Machine-learning estimates, not calculations

Compound, Symmetry, Case, Functional, Remark, Result
tetragonal zirconium(IV) oxide, #137, "Si diffusing interstitially, charge state -2", ML-estimated r2SCAN, -, migration barrier 1.24 eV
wurtzite gallium mononitride, -, Si–vacancy complex (Si_N–Vac_N), ML-HSE06, shallow levels aren't counted, (+2/+3) CTL above the VBM 0.11 eV
4H-carborundum, #186, P–Sn complex (P_C–Sn_C), ML-predicted HSE06, shallow levels aren't counted, (+1/+2) CTL above the VBM 0.45 eV
hexagonal La2O3, P-3m1, Hf on La's site next to Na on La's site, surrogate HSE06, -, pair binding energy (energy cost of separating the pair) for Hf_La^+1 + Na_La^0 → (Hf_La-Na_La)^+1 0.56 eV